ML-HSE gives amorphous Si55Mg45 oxynitride with 40% N (remark: a learned potential made the glass) a predicted bandgap with tail states of 4.08 eV. ML-r²SCAN+D3 gives a-Sb₁₉Si₃Se₇₅S₃ (remark: a learned potential made the glass) a predicted band gap excluding tail states of 1.15 eV. ML-HSE gives amorphous Mg73Al17Ti5Sb5 oxide (remark: a learned potential made the glass) a predicted bandgap with tail states of 4.41 eV. ML-r²SCAN gives amorphous 72.6SiO₂–19.1Sc₂O₃–8.3Al₂O₃ (mol%) (remark: a learned potential made the glass) a predicted bandgap with tail states of 4.31 eV. ML-r²SCAN gives a-Si₀.₆₃Sc₀.₂₉La₀.₀₈O₁.₅₀₇N₀.₂₀₅ (remark: a learned potential made the glass) a predicted bandgap with tail states of 3.59 eV. ML-HSE predicts that amorphous Si20Ga17Se63 (remark: a learned potential made the glass) has a predicted band gap excluding tail states of 2.65 eV. ML-r²SCAN gives a-Si₀.₉₄Y₀.₀₃Sc₀.₀₃O₁.₀₂₆N₀.₆₂₉ (remark: a learned potential made the glass) a predicted bandgap with tail states of 3.31 eV. ML-r²SCAN gives amorphous Al51Sc25Si24 oxide (remark: a learned potential made the glass) a predicted bandgap with tail states of 4.27 eV. ML-HSE gives amorphous Sb90Ti10 oxynitride with 17% N (remark: a learned potential made the glass) a predicted bandgap with tail states of 2.87 eV. ML-r²SCAN predicts that amorphous As85Sc15 oxide (remark: a learned potential made the glass) has a predicted bandgap with tail states of 3.39 eV. ML-HSE predicts that a-As₂₁Sr₃₀Ge₁₉Se₃₀ (remark: a learned potential made the glass) has a predicted band gap excluding tail states of 2.32 eV. ML-HSE predicts that amorphous Te20Ga38Se42 (remark: a learned potential made the glass) has a predicted band gap excluding tail states of 2.17 eV. ML-r²SCAN gives amorphous Si59Y29Ta12 oxynitride with 34% N (remark: a learned potential made the glass) a predicted bandgap with tail states of 2.99 eV. ML-HSE predicts that amorphous Sb70Al30 oxide (remark: a learned potential made the glass) has a predicted bandgap with tail states of 3.68 eV. ML-r²SCAN gives amorphous 83.7SiO₂–12.8Y₂O₃–3.5La₂O₃ (mol%) (remark: a learned potential made the glass) a predicted bandgap with tail states of 4.64 eV. ML-HSE gives a-Ge₁₂As₁₀S₇₈ (remark: a learned potential made the glass) a predicted band gap excluding tail states of 3.08 eV. ML-r²SCAN gives amorphous 72.6SiO₂–20.4Al₂O₃–7Sc₂O₃ (mol%) (remark: a learned potential made the glass) a predicted bandgap with tail states of 4.35 eV. ML-r²SCAN predicts that amorphous 77Al₂O₃–17.7SiO₂–5.3TiO₂ (mol%) (remark: a learned potential made the glass) has a predicted bandgap with tail states of 3.40 eV. ML-r²SCAN+D3 gives a-Sb₂₄As₁₅Si₂₄S₁₇Te₂₀ (remark: a learned potential made the glass) a predicted band gap excluding tail states of 1.28 eV. ML-HSE gives amorphous Si59Ta28Al13 oxynitride with 16% N (remark: a learned potential made the glass) a predicted bandgap with tail states of 3.81 eV. ML-HSE gives a-Al₀.₅₄Si₀.₃La₀.₁₆O₁.₃₀₅N₀.₂₃ (remark: a learned potential made the glass) a predicted bandgap with tail states of 4.54 eV. ML-HSE gives a-Sb₁₈Se₈₂ (remark: a learned potential made the glass) a predicted band gap excluding tail states of 1.57 eV. ML-r²SCAN predicts that amorphous Te89Mg11 oxide (remark: a learned potential made the glass) has a predicted bandgap with tail states of 2.31 eV. ML-HSE gives a-Ge₂₁Ga₇Se₄₂Te₃₀ (remark: a learned potential made the glass) a predicted band gap excluding tail states of 1.69 eV.